Surrogate-model predictions for materials that may not exist (not calculations):

compound, method, Gibbs free energy of grain boundary segregation [eV]
Rh impurity in Cu at T = 700 K, ML-r2SCAN meta-GGA, -0.13
Be in Rh at 550 K, ML-r2SCAN meta-GGA, -0.60